Surrogate-model predictions for materials that may not exist (not first-principles results):

Crystal, Symmetry, Functional, Result
Ba₂Si₂SeS₄O, "Pnma, orthorhombic", ML-r2SCAN, elastic stiffness C44 16.4 GPa
HoAl₃Cl₁₂, "P3₁12, trigonal", ML-r²SCAN+rVV10, m_h (∥ ab) 28.3 m₀